Estimates, from a fitted model

Columns: ML-estimated thermal conductivity [W m⁻¹ K⁻¹]; ML-estimated atomic volume [Å³/atom]; ML-estimated bulk modulus B [GPa]; ML-estimated formation enthalpy [eV/atom]
Sn3Zn4 = 25.7 21.6 57 -0.03
AgIn2LiS4 = 1.95 23.3 46.7 -0.81
BrPd = 8.1 22.7 32.1 -0.36
KSe2Tm = 2.90 28.0 41.2 -1.98
AlGd3O6 = 3.06 13.65 145 -3.74
GeS0.99Se0.01 = 2.01 20.6 36.9 -0.36
GaLi2RbSe3 = 1.10 25.1 25.2 -1.25
SiIr0.94Rh0.06 = 13.3 13.86 232 -0.70
MgO2Sr = 5.7 13.43 112 -3.03
MnS3Si = 2.89 20.3 37.5 -0.95
scandium(III) selenide = 2.88 23.9 56 -1.91
Ba3GaSb3 [P2_1/c] = 0.88 37.6 30.7 -1.02
CdFeMgO3 = 3.62 11.45 143 -1.95
CoSbTm = 2.38 19.69 106 -0.74
thallium triiodide = 0.444 41.3 10.3 -0.34
AsIrTi = 10.7 16.15 179 -0.88